NiSi2(110) on MgAl2O4(110) was studied in ML-r2SCAN+rVV10 with HSE06 band edges (remark: this method failed a lab check), where its n-SBH equals 3.01 eV.
Within ML-r2SCAN+rVV10 with HSE06 band edges, SrSn(111) on AlGaAs2(100) [zincblende (110)] (remark: this method failed a lab check) is found to have an n-SBH of 0.98 eV.